Surrogate-model predictions

formula	functional	remark	interface separation energy [J m⁻²]
P-62m TaN(10-11) on Fd-3m ZrW2(100)	ML-estimated r2SCAN+rVV10	-	4.27
Ag₂F(011̄1) (P3̄m1)/YPtSb(110) (F4̄3m) junction	ML-estimated r2SCAN+rVV10	this method failed a lab check: work of separation	2.49
BaCu₂Se₂(100) (Pnma)/LiF(100) (Fm3̄m) junction	ML-estimated r2SCAN+rVV10	-	0.41
I41/amd Sn(110) on I-42m Cu2CdSnTe4(101)	ML-estimated r2SCAN+rVV10	this method failed a lab check: work of separation	0.88